Task: estimate the ML-r²SCAN+rVV10 result for amorphous C23Te42Si35 (remark: a learned potential made the glass).
Answer: ΔE$_f$ 0.04 eV/atom

Q: What does ML-r²SCAN+rVV10 give for Hf$_{0.63}$Zr$_{0.27}$Ti$_{0.1}$O$_{1.56}$N$_{0.3}$ glass (remark: a learned potential made the glass)?
A: The ΔE$_f$ is -3.33 eV/atom.

Task: estimate the ML-r²SCAN result for glassy Co$_{67}$Hf$_{17}$Mo$_{10}$B$_6$ (at.%) (remark: a learned potential made the glass).
Answer: ΔE$_f$ 0.01 eV/atom

Q: What does ML-r²SCAN give for glassy Co$_{66}$B$_{11}$P$_{23}$ (at.%) (remark: a learned potential made the glass)?
A: The ΔE$_f$ is -0.16 eV/atom.

Task: estimate the ML-r²SCAN+rVV10 result for amorphous Sb30Ag7Te37S26 (remark: a learned potential made the glass).
Answer: ΔE$_f$ -0.05 eV/atom

Q: What does ML-r²SCAN+rVV10 give for amorphous B46H29C15N10 at 3.219 g/cm³ (remark: a learned potential made the glass)?
A: The ΔE$_f$ is 0.13 eV/atom.

Task: estimate the ML-r²SCAN+rVV10 result for Zr$_{28}$Si$_{31}$Te$_{41}$ glass (at.%) (remark: a learned potential made the glass).
Answer: ΔE$_f$ -0.40 eV/atom

Q: What does ML-r²SCAN+rVV10 give for Y$_2$O$_3$–Ga$_2$O$_3$–La$_2$O$_3$ glass (73 mol% Y$_2$O$_3$, 16 mol% Ga$_2$O$_3$, 11 mol% La$_2$O$_3$) (remark: a learned potential made the glass)?
A: The ΔE$_f$ is -3.54 eV/atom.

Q: What does ML-r²SCAN+rVV10 give for TiO$_2$–WO$_3$ glass (57 mol% TiO$_2$, 43 mol% WO$_3$) (remark: a learned potential made the glass)?
A: The ΔE$_f$ is -2.75 eV/atom.

Task: estimate the ML-r²SCAN+rVV10 result for amorphous Mo59Al26Pt15 oxide (remark: a learned potential made the glass).
Answer: ΔE$_f$ -2.38 eV/atom

Task: estimate the ML-r²SCAN+rVV10 result for amorphous La69Ta27Si4 oxide (remark: a learned potential made the glass).
Answer: ΔE$_f$ -3.57 eV/atom

Q: What does ML-r²SCAN+rVV10 give for B$_{70}$H$_{12}$Si$_{18}$ glass (1.987 g/cc) (remark: a learned potential made the glass)?
A: The ΔE$_f$ is 0.23 eV/atom.

Q: What does ML-r²SCAN+rVV10 give for amorphous Fe64Lu36 oxide (remark: a learned potential made the glass)?
A: The ΔE$_f$ is -2.72 eV/atom.

Q: What does ML-r²SCAN+rVV10 give for Hf$_{0.9}$Al$_{0.1}$O$_{1.25}$N$_{0.46}$ glass (remark: a learned potential made the glass)?
A: The ΔE$_f$ is -3.11 eV/atom.

Task: estimate the ML-r²SCAN+rVV10 result for In$_2$O$_3$–SnO$_2$–Ga$_2$O$_3$–SiO$_2$ glass (44.7 mol% In$_2$O$_3$, 36.4 mol% SnO$_2$, 6.8 mol% Ga$_2$O$_3$, 12.1 mol% SiO$_2$) (remark: a learned potential made the glass).
Answer: ΔE$_f$ -1.90 eV/atom

Task: estimate the ML-r²SCAN+rVV10 result for amorphous Zr35Si33Fe32 oxide (remark: a learned potential made the glass).
Answer: ΔE$_f$ -3.00 eV/atom

Q: What does ML-r²SCAN+rVV10 give for TeO$_2$–Al$_2$O$_3$–La$_2$O$_3$ glass (71.8 mol% TeO$_2$, 17.9 mol% Al$_2$O$_3$, 10.3 mol% La$_2$O$_3$) (remark: a learned potential made the glass)?
A: The ΔE$_f$ is -2.04 eV/atom.

Q: What does ML-r²SCAN give for glassy Fe$_{67}$Co$_9$B$_{14}$C$_{10}$ (at.%) (remark: a learned potential made the glass)?
A: The ΔE$_f$ is 0.12 eV/atom.

Task: estimate the ML-r²SCAN result for glassy Fe$_{54}$Co$_{14}$B$_{23}$C$_9$ (at.%) (remark: a learned potential made the glass).
Answer: ΔE$_f$ 0.08 eV/atom

Q: What does ML-r²SCAN+rVV10 give for In$_{30}$C$_{18}$N$_{25}$H$_{27}$ glass (at.%, 2.621 g/cc) (remark: a learned potential made the glass)?
A: The ΔE$_f$ is -0.02 eV/atom.

Q: What does ML-r²SCAN+rVV10 give for HfO$_2$–CaO–SiO$_2$ glass (58 mol% HfO$_2$, 23 mol% CaO, 19 mol% SiO$_2$) (remark: a learned potential made the glass)?
A: The ΔE$_f$ is -3.53 eV/atom.

Q: What does ML-r²SCAN+rVV10 give for Zr$_{39}$N$_{61}$ glass (at.%, 2.853 g/cc) (remark: a learned potential made the glass)?
A: The ΔE$_f$ is -1.61 eV/atom.

Q: What does ML-r²SCAN give for glassy Cu$_{58}$Au$_{18}$La$_{17}$P$_7$ (at.%) (remark: a learned potential made the glass)?
A: The ΔE$_f$ is -0.31 eV/atom.

Q: What does ML-r²SCAN+rVV10 give for amorphous Si41B27Al20Ti12 oxide (remark: a learned potential made the glass)?
A: The ΔE$_f$ is -2.91 eV/atom.